# Surrogate-model predictions for materials that may not exist (not calculations)

ML-r2SCAN run on Au3Mg on an Al2O3 substrate (remark: a learned potential made the glass; this method failed a lab check) finished: effective work function (EWF) = 4.15 eV
ML-r2SCAN run on crystalline Mo3HfC4 on an Al2O3 substrate (remark: a learned potential made the glass; this method failed a lab check) finished: effective work function (EWF) = 4.08 eV
ML-r2SCAN run on crystalline Ti3MoN4 on a HfSiO4 substrate (remark: a learned potential made the glass; this method failed a lab check) finished: effective work function (EWF) = 4.00 eV
ML-r2SCAN run on GaNb on an Al2O3 substrate (remark: a learned potential made the glass; this method failed a lab check) finished: effective work function (EWF) = 4.17 eV
ML-r2SCAN run on CrHf on a HfSiO4 substrate (remark: a learned potential made the glass; this method failed a lab check) finished: effective work function (EWF) = 3.93 eV
ML-r2SCAN run on crystalline Ti3Ir on amorphous HfO2 (remark: a learned potential made the glass; this method failed a lab check) finished: effective work function (EWF) = 3.71 eV
ML-r2SCAN run on largely disordered Hf3Pt on a ZrO2 substrate, interfacial oxygen 2 nm⁻² (remark: a learned potential made the glass; this method failed a lab check) finished: effective work function (EWF) = 3.59 eV
ML-r2SCAN run on crystalline NbYC2 on amorphous ZrO2 with 4.5 O/nm² between them (remark: a learned potential made the glass; this method failed a lab check) finished: effective work function (EWF) = 3.54 eV
ML-r2SCAN run on Sr3Fe on a ZrO2 substrate, interfacial oxygen 4.5 nm⁻² (remark: a learned potential made the glass; this method failed a lab check) finished: effective work function (EWF) = 3.49 eV
ML-r2SCAN run on BiRu on a ZrO2 substrate (remark: a learned potential made the glass; this method failed a lab check) finished: effective work function (EWF) = 4.34 eV
ML-r2SCAN run on largely disordered TiRu on a ZrO2 substrate (remark: a learned potential made the glass; this method failed a lab check) finished: effective work function (EWF) = 3.83 eV
ML-r2SCAN run on Ru3Mg on a HfSiO4 substrate (remark: a learned potential made the glass; this method failed a lab check) finished: effective work function (EWF) = 3.88 eV
ML-r2SCAN run on CaMn on a SiO2 substrate (remark: a learned potential made the glass; this method failed a lab check) finished: effective work function (EWF) = 2.99 eV
ML-r2SCAN run on crystalline Zr3TiN4 on an Al2O3 substrate (remark: a learned potential made the glass; this method failed a lab check) finished: effective work function (EWF) = 3.13 eV
ML-r2SCAN run on AuMo on amorphous Al2O3 with 4.5 O/nm² between them (remark: a learned potential made the glass; this method failed a lab check) finished: effective work function (EWF) = 5.31 eV
ML-r2SCAN run on Ru3Pt on a HfSiO4 substrate (remark: a learned potential made the glass; this method failed a lab check) finished: effective work function (EWF) = 4.87 eV
ML-r2SCAN run on largely disordered ZrPt on amorphous Al2O3 with 2 O/nm² between them (remark: a learned potential made the glass; this method failed a lab check) finished: effective work function (EWF) = 3.80 eV
ML-r2SCAN run on W3Al on amorphous HfSiO4 (remark: a learned potential made the glass; this method failed a lab check) finished: effective work function (EWF) = 4.11 eV
ML-r2SCAN run on largely disordered CSr on a HfO2 substrate, interfacial oxygen 7 nm⁻² (remark: a learned potential made the glass; this method failed a lab check) finished: effective work function (EWF) = 3.51 eV
ML-r2SCAN run on crystalline MoTiN2 on a ZrO2 substrate, interfacial oxygen 4.5 nm⁻² (remark: a learned potential made the glass; this method failed a lab check) finished: effective work function (EWF) = 5.01 eV
ML-r2SCAN run on crystalline TaAlN2 on amorphous HfO2 (remark: a learned potential made the glass; this method failed a lab check) finished: effective work function (EWF) = 3.94 eV
ML-r2SCAN run on Al3Hf on amorphous ZrO2 (remark: a learned potential made the glass; this method failed a lab check) finished: effective work function (EWF) = 3.68 eV
ML-r2SCAN run on crystalline AlCr on a HfO2 substrate (remark: a learned potential made the glass; this method failed a lab check) finished: effective work function (EWF) = 3.58 eV
ML-r2SCAN run on crystalline Ru3Ir on amorphous ZrO2 with 4.5 O/nm² between them (remark: a learned potential made the glass; this method failed a lab check) finished: effective work function (EWF) = 5.20 eV
ML-r2SCAN run on Sr3Ni on an Al2O3 substrate (remark: a learned potential made the glass; this method failed a lab check) finished: effective work function (EWF) = 3.24 eV
ML-r2SCAN run on Cu3Al on a HfO2 substrate, interfacial oxygen 2 nm⁻² (remark: a learned potential made the glass; this method failed a lab check) finished: effective work function (EWF) = 4.16 eV
ML-r2SCAN run on crystalline IrZr on a HfSiO4 substrate (remark: a learned potential made the glass; this method failed a lab check) finished: effective work function (EWF) = 4.06 eV
ML-r2SCAN run on V3Nb on an Al2O3 substrate (remark: a learned potential made the glass; this method failed a lab check) finished: effective work function (EWF) = 3.83 eV
ML-r2SCAN run on largely disordered AlCd on a HfO2 substrate, interfacial oxygen 7 nm⁻² (remark: a learned potential made the glass; this method failed a lab check) finished: effective work function (EWF) = 3.81 eV
ML-r2SCAN run on Cd3Ti on amorphous Al2O3 with 2 O/nm² between them (remark: a learned potential made the glass; this method failed a lab check) finished: effective work function (EWF) = 3.99 eV
ML-r2SCAN run on Ta3Lu on a ZrO2 substrate (remark: a learned potential made the glass; this method failed a lab check) finished: effective work function (EWF) = 3.66 eV
ML-r2SCAN run on crystalline Ir3WC4 on a HfO2 substrate, interfacial oxygen 4.5 nm⁻² (remark: a learned potential made the glass; this method failed a lab check) finished: effective work function (EWF) = 4.93 eV